Task: estimate the ML-HSE06 with spin–orbit coupling result for AlAs/GaP on GaAs(001) (remark: this method failed a lab check).
Answer: hole barrier from the first layer into the second -0.3 eV

Task: estimate the ML-HSE06 with spin–orbit coupling result for the junction between In0.5Ga0.5As0.9375Sb0.0625 and Al0.0625In0.9375P, (001) orientation, at the in-plane lattice constant of GaAs0.625Sb0.375 (remark: this method failed a lab check).
Answer: hole barrier from the first layer into the second 0.6 eV

Task: estimate the ML-HSE06 with spin–orbit coupling result for the junction between In0.25Al0.25Ga0.5As and In0.125Al0.875As0.4375P0.5625, (001) orientation, at the in-plane lattice constant of GaAs (remark: this method failed a lab check).
Answer: hole barrier from the first layer into the second 0.7 eV

Task: estimate the ML-HSE06 with spin–orbit coupling result for the junction between In0.125Al0.8125Ga0.0625N and Ga0.4375Al0.5625N, (0001) orientation, at the in-plane lattice constant of AlN (remark: this method failed a lab check).
Answer: hole barrier from the first layer into the second 0.0 eV

Task: estimate the ML-HSE06 with spin–orbit coupling result for the junction between Al0.5In0.5As and Ga0.25Al0.75P, (001) orientation, at the in-plane lattice constant of Al0.0625Ga0.9375As (remark: this method failed a lab check).
Answer: hole barrier from the first layer into the second 0.6 eV

Q: What does ML-HSE06 with spin–orbit coupling give for the junction between Ga0.875Al0.125Sb and Al0.5Ga0.5As0.3125Sb0.6875, (110) orientation, at the in-plane lattice constant of InAs (remark: this method failed a lab check)?
A: The hole barrier from the first layer into the second is 0.3 eV.

Task: estimate the ML-HSE06 with spin–orbit coupling result for the junction between Cd0.3125Zn0.6875Se and Zn0.75Cd0.1875Mg0.0625Se, (001) orientation, at the in-plane lattice constant of Zn0.75Cd0.25Se (remark: this method failed a lab check).
Answer: hole barrier from the first layer into the second 0.1 eV

Task: estimate the ML-HSE06 with spin–orbit coupling result for the junction between Ge0.3125Si0.6875 and Ge0.8125Si0.1875, (001) orientation, at the in-plane lattice constant of Si0.0625Ge0.9375 (remark: this method failed a lab check).
Answer: hole barrier from the first layer into the second -0.3 eV

Task: estimate the ML-HSE06 with spin–orbit coupling result for the junction between GaAs and CdS0.6875Se0.125Te0.1875, (001) orientation, at the in-plane lattice constant of In0.125Al0.875Sb (remark: this method failed a lab check).
Answer: hole barrier from the first layer into the second 1.0 eV

Q: What does ML-HSE06 with spin–orbit coupling give for the junction between In0.25Al0.125Ga0.625As and GaP, (110) orientation, at the in-plane lattice constant of MgS (remark: this method failed a lab check)?
A: The hole barrier from the first layer into the second is 0.4 eV.

Q: What does ML-HSE06 with spin–orbit coupling give for the junction between In0.125Ga0.875As0.125P0.875 and Cd0.0625Mg0.9375S0.8125Te0.1875, (001) orientation, at the in-plane lattice constant of InP (remark: this method failed a lab check)?
A: The hole barrier from the first layer into the second is 1.2 eV.

Q: What does ML-HSE06 with spin–orbit coupling give for the junction between In0.25Al0.75As0.5P0.5 and Si0.46875Ge0.40625Sn0.125, (110) orientation, at the in-plane lattice constant of GaAs (remark: this method failed a lab check)?
A: The hole barrier from the first layer into the second is -1.0 eV.

Task: estimate the ML-HSE06 with spin–orbit coupling result for the junction between Ga0.75Al0.25P and Ge, (001) orientation, at the in-plane lattice constant of GaAs (remark: this method failed a lab check).
Answer: hole barrier from the first layer into the second -1.0 eV

Task: estimate the ML-HSE06 with spin–orbit coupling result for the junction between Ga0.1875In0.8125P and Al0.125Ga0.875As0.1875Sb0.8125, (001) orientation, at the in-plane lattice constant of AlAs0.25Sb0.75 (remark: this method failed a lab check).
Answer: hole barrier from the first layer into the second -0.7 eV

Q: What does ML-HSE06 with spin–orbit coupling give for the junction between GaN and In0.0625Al0.8125Ga0.125N, (10−10) orientation, at the in-plane lattice constant of ZnO (remark: this method failed a lab check)?
A: The hole barrier from the first layer into the second is 0.4 eV.

Task: estimate the ML-HSE06 with spin–orbit coupling result for the junction between Ga0.125In0.875As and Si, (001) orientation, at the in-plane lattice constant of Ge (remark: this method failed a lab check).
Answer: hole barrier from the first layer into the second 0.4 eV

Q: What does ML-HSE06 with spin–orbit coupling give for GaAs/GaAs0.875P0.125 on InP(001) (remark: this method failed a lab check)?
A: The hole barrier from the first layer into the second is 0.0 eV.

Q: What does ML-HSE06 with spin–orbit coupling give for GaP/In0.375Al0.25Ga0.375As on In0.375Al0.625As(001) (remark: this method failed a lab check)?
A: The hole barrier from the first layer into the second is 0.0 eV.

Task: estimate the ML-HSE06 with spin–orbit coupling result for InP/AlAs0.3125Sb0.6875 on In0.5Ga0.5Sb(001) (remark: this method failed a lab check).
Answer: hole barrier from the first layer into the second -0.2 eV

Q: What does ML-HSE06 with spin–orbit coupling give for the junction between Ga0.25In0.75As and AlP0.875As0.125, (110) orientation, at the in-plane lattice constant of InP (remark: this method failed a lab check)?
A: The hole barrier from the first layer into the second is 0.7 eV.

Q: What does ML-HSE06 with spin–orbit coupling give for the junction between Cd0.5Zn0.5Se and Hg0.4375Zn0.5625Se0.8125Te0.1875, (001) orientation, at the in-plane lattice constant of GaSb (remark: this method failed a lab check)?
A: The hole barrier from the first layer into the second is -0.4 eV.

Q: What does ML-HSE06 with spin–orbit coupling give for Al0.125Ga0.875Sb/In0.6875Al0.25Ga0.0625As0.9375P0.0625 on InP(001) (remark: this method failed a lab check)?
A: The hole barrier from the first layer into the second is 0.9 eV.

Task: estimate the ML-HSE06 with spin–orbit coupling result for the junction between Ge0.90625Si0.09375 and Ge0.34375Si0.65625, (001) orientation, at the in-plane lattice constant of Si0.25Ge0.75 (remark: this method failed a lab check).
Answer: hole barrier from the first layer into the second 0.4 eV

Q: What does ML-HSE06 with spin–orbit coupling give for CdS0.3125Se0.5625Te0.125/MgSe0.75Te0.25 on InAs(001) (remark: this method failed a lab check)?
A: The hole barrier from the first layer into the second is 0.3 eV.

Q: What does ML-HSE06 with spin–orbit coupling give for the junction between In0.6875Ga0.3125As0.625P0.375 and In0.0625Al0.3125Ga0.625As, (001) orientation, at the in-plane lattice constant of GaAs (remark: this method failed a lab check)?
A: The hole barrier from the first layer into the second is 0.2 eV.

Task: estimate the ML-HSE06 with spin–orbit coupling result for the junction between Cd0.8125Zn0.1875Te and Zn0.5Cd0.3125Mg0.1875Te, (001) orientation, at the in-plane lattice constant of CdTe (remark: this method failed a lab check).
Answer: hole barrier from the first layer into the second 0.0 eV

Q: What does ML-HSE06 with spin–orbit coupling give for the junction between Zn0.5Mg0.5S0.125Se0.875 and GaP0.875As0.125, (001) orientation, at the in-plane lattice constant of Al0.125Ga0.875P (remark: this method failed a lab check)?
A: The hole barrier from the first layer into the second is -0.8 eV.

Task: estimate the ML-HSE06 with spin–orbit coupling result for the junction between Ga0.875In0.125Sb and ZnTe, (001) orientation, at the in-plane lattice constant of AlP0.3125Sb0.6875 (remark: this method failed a lab check).
Answer: hole barrier from the first layer into the second 0.8 eV

Task: estimate the ML-HSE06 with spin–orbit coupling result for HgTe/MgS0.25Se0.4375Te0.3125 on AlSb(110) (remark: this method failed a lab check).
Answer: hole barrier from the first layer into the second 1.6 eV

Task: estimate the ML-HSE06 with spin–orbit coupling result for the junction between Ga0.4375Al0.5625As and Ga0.0625Al0.9375As, (001) orientation, at the in-plane lattice constant of InP (remark: this method failed a lab check).
Answer: hole barrier from the first layer into the second 0.2 eV

Q: What does ML-HSE06 with spin–orbit coupling give for the junction between Ga0.875In0.125N and In0.1875Al0.3125Ga0.5N, (0001) orientation, at the in-plane lattice constant of Mg0.0625Zn0.9375O (remark: this method failed a lab check)?
A: The hole barrier from the first layer into the second is 0.1 eV.

Q: What does ML-HSE06 with spin–orbit coupling give for the junction between Al0.0625Ga0.9375As0.5Sb0.5 and In0.125Al0.5625Ga0.3125As0.375Sb0.625, (001) orientation, at the in-plane lattice constant of GaAs (remark: this method failed a lab check)?
A: The hole barrier from the first layer into the second is 0.0 eV.